Values estimated by a neural network for possibly hypothetical materials.

When Ca4Pa2C9 (P312) is calculated with ML-DFT (r2SCAN), the estimated band-gap energy is 0.00 eV.

We ran ML-DFT (r2SCAN) on the interface between crystalline Au3Ir and a-HfO2, with 7 interfacial O atoms per nm² (remark: a learned potential made the glass) and found that its work of separation with slabs frozen at the interface geometry is 2.38 J/m2.

We ran ML-DFT (r2SCAN) on a CaNb6Sn3Ge3(10-11) slab (P6/mmm) and found that its vacuum work function is 3.99 eV.

When amorphous Ge47As24Se29 is calculated with ML-r2SCAN with HSE06's shift (remark: a learned potential made the glass; this method failed a lab check), the estimated Tauc gap is 0.59 eV.

When an Au4MoO4(10-1) slab (P2_1/c) is calculated with ML-DFT (r2SCAN), the surface energy per unit area is 0.41 J/m2.

When the (10-1) surface of Cs2CO3 (P21/m) is calculated with ML-r2SCAN+rVV10, the IP is 3.40 eV.

We ran ML-DFT (r2SCAN) on ε-Ni3N and found that its ρ(300 K) is 30.0 micro-ohm cm.

When amorphous Se0.54Ge0.27Te0.17Si0.02 is calculated with ML-r2SCAN+rVV10 (remark: a learned potential made the glass), the formation energy E_f is -0.14 eV/atom.

When Fr2LuGaS2O10 (C2/c) is calculated with ML-DFT (r2SCAN) (remark: without LO-TO splitting), the highest optical phonon frequency at Γ is 1164 cm^-1.

We ran ML-DFT (r2SCAN) on amorphous Hf71Al29 oxide (remark: a learned potential made the glass) and found that its ε(0) is 16.4.

When amorphous Se0.78Ta0.22 is calculated with ML-r2SCAN+rVV10 (remark: a learned potential made the glass), the modulus of elasticity is 24.2 GPa.

We ran ML-DFT (r2SCAN) on a Nd3IrO7(010) slab (P2_1/c) and found that its surface energy per unit area is 1.19 J/m2.

When amorphous Zn0.41S0.39Te0.2 is calculated with ML-r2SCAN+rVV10 (remark: a learned potential made the glass), the formation energy E_f is -0.54 eV/atom.

We ran ML-DFT (r2SCAN) on MgAlF5 (Immm) and found that its electronic dielectric permittivity εel (r2SCAN meta-GGA) is 1.91.

We ran ML-r2SCAN+rVV10 on amorphous Si0.49In0.43Ga0.08O1.75 (remark: a learned potential made the glass) and found that its modulus of elasticity is 83 GPa.

When Li2MgZnF6 (R3) is calculated with ML-DFT (r2SCAN), the bulk modulus B is 83 GPa.